Estimated by a model fitted to DFT

Compound  Functional  Remark  Work of separation [J/m²]
I4/mcm Ir3Si(001) on I41/a SrMoO4(001)  ML-predicted r2SCAN+rVV10  this method failed a lab check: work of separation  1.2
Co2FeAl(110)/Mo(111)  ML-predicted r2SCAN+rVV10  -  4.1
SnO2-terminated BaSnO3(001) with a Nb(110) overlayer  ML-predicted r2SCAN+rVV10  this method failed a lab check: a work of adhesion's change between two substrates  3.5
I4/mmm SrGa4(112) on F-43m GaSb(110)  ML-predicted r2SCAN+rVV10  this method failed a lab check: work of separation  1
β-W(100)/SiSe2(110)  ML-predicted r2SCAN+rVV10  this method failed a lab check: work of separation  1.9
I-4 Ni3P(110) on Pm-3m LuPd(111)  ML-predicted r2SCAN+rVV10  -  2.8
Fd-3m Si(100) on Cmce Bi2TeO6(010)  ML-predicted r2SCAN+rVV10  -  3.4
AgGaTe2(110)/cubic CdSe(110)  ML-predicted r2SCAN+rVV10  -  0.8
SrTiO3(110)/hexagonal MoS2(0001)  ML-predicted r2SCAN+rVV10  -  0.3
P42/mnm Bi2MgO6(100) on P42/mnm ZnSb2O6(100)  ML-predicted r2SCAN+rVV10  -  3
LaRu2(100)/Nb3Sn(110)  ML-predicted r2SCAN+rVV10  -  4.5
LaPd3(111)/MoP(0001)  ML-predicted r2SCAN+rVV10  -  3.1
YSe(100)/Sc2C(0001)  ML-predicted r2SCAN+rVV10  -  1.5
YPt2(110)/Pd(110)  ML-predicted r2SCAN+rVV10  -  4.2
ZrSi2(001)/TaP(001)  ML-predicted r2SCAN+rVV10  -  4
Zr3Si(100)/Bi2OS2(001)  ML-predicted r2SCAN+rVV10  this method failed a lab check: work of separation  3
Ta2C(0001)/Ca3Ti2O7(100)  ML-predicted r2SCAN+rVV10  this method failed a lab check: work of separation  1.6
Cmcm FeAl6(001) on R3m MoS2(0001)  ML-predicted r2SCAN+rVV10  this method failed a lab check: work of separation  0.7
MgB2(10−11) with a Mo(110) overlayer  ML-predicted r2SCAN+rVV10  this method has passed no lab check, and failed one on pairs that react  4
SnO(001) with a Ga(010) overlayer  ML-predicted r2SCAN+rVV10  this method failed a lab check: a work of adhesion's change between two substrates  0.4
Pm-3m RuAl(100) on Cmcm Sr3Sn2O7(100)  ML-predicted r2SCAN+rVV10  this method failed a lab check: work of separation  1.3
I4/mmm Pt2Si(112) on Fm-3m Pt(111)  ML-predicted r2SCAN+rVV10  -  3.5
NbAu2(10-11)/Al(110)  ML-predicted r2SCAN+rVV10  -  2.9
ZrPtGe(001)/La2O2S(0001)  ML-predicted r2SCAN+rVV10  this method failed a lab check: work of separation  1.8